Estimates, from a fitted model

# ML-estimated forbidden gap [eV]; ML-estimated Debye θ [kelvin]; ML-estimated thermal conductivity [W/(cm K)]; ML-estimated highest phonon frequency [meV]
KAsSe6, 1.83 158 0.0072 37.2
Sm₂GeSe₅, 1.39 235 0.009 32.4
AlIn2Ag4P3S14, 2.55 234 0.0057 73.7
Cd0.42Hg0.58Te, 0.36 143 0.010 19.2
PdSe₃, 0.85 201 0.038 31.5
Mg₀.₉₂Ni₀.₀₈P₄O₁₁, 6.11 523 0.033 163
CuAl0.07Ga0.93Te2, 1.34 228 0.049 33.1
Ag₂Ga₂GeSe₆, 1.96 202 0.0056 36.9